These calculated values have been blurred a little, so none is exact

crystal & symmetry & system & method & remark & charge-state transition level (2-/4-) referenced to the VBM [eV] \\
\hline
hafnia & No. 29 & C–Mg defect pair (C$_{\mathrm{O}}$–Mg$_{\mathrm{Hf}}$) & approximate DFT-HSE06 & C_O–Mg_Hf(-2) has rearranged away from the named sites; the host may rearrange around C_O–Mg_Hf(-2) & 3.53 \\